Surrogate-model predictions

ML-HSE06 predicts that O-site Si next to Hf-site Y in ferroelectric orthorhombic hafnium(IV) oxide (remark: shallow levels aren't counted) has a double acceptor level (2-/-) above Ev of 3.64 eV. ML-predicted HSE06 predicts that Si-site Be next to Si-site Zn in 4H-carborundum (remark: shallow levels aren't counted) has a transition level (4-/3-) above Ev of 2.44 eV.